A fitted model's guesses for possibly hypothetical materials (not first-principles results)

Compound & Method & Remark & Work of separation with slabs frozen at the interface geometry [J m⁻²] \\
\hline
Au$_3$Ba in contact with a-HfSiO$_4$ & ML-r2SCAN & a learned potential made the glass & 1.28 \\
Ti3Nb on amorphous ZrO2 with 2 O/nm² between them & ML-r2SCAN & a learned potential made the glass & 4.38 \\
crystalline TaSiC$_2$ in contact with a-HfO$_2$, interfacial oxygen 2 nm⁻² & ML-r2SCAN & a learned potential made the glass & 3.39 \\
crystalline Al$_3$Mo in contact with a-Al$_2$O$_3$ & ML-r2SCAN & a learned potential made the glass & 1.55 \\
crystalline Mo$_3$WN$_4$ in contact with a-Al$_2$O$_3$, interfacial oxygen 7 nm⁻² & ML-r2SCAN & a learned potential made the glass & 2.80 \\
crystalline CrNb in contact with a-ZrO$_2$ & ML-r2SCAN & a learned potential made the glass & 3.44 \\
RhBi in contact with a-HfO$_2$ & ML-r2SCAN & a learned potential made the glass & 0.10 \\
Bi3Ti on amorphous Al2O3 with 4.5 O/nm² between them & ML-r2SCAN & a learned potential made the glass & 1.99 \\